# Learned estimates of DFT results for possibly hypothetical materials (not simulated directly)

ML-r2SCAN+rVV10 and r2SCAN run on HgMg₂Se₃ (mercury magnesium selenide) (Cc) finished: peak electromechanical coupling k² of the shear thickness mode = 3.2 %
ML-r2SCAN run on Sr2ZnGe2O7 (P-421m) finished: peak electromechanical coupling k² of the shear thickness mode = 0.4 %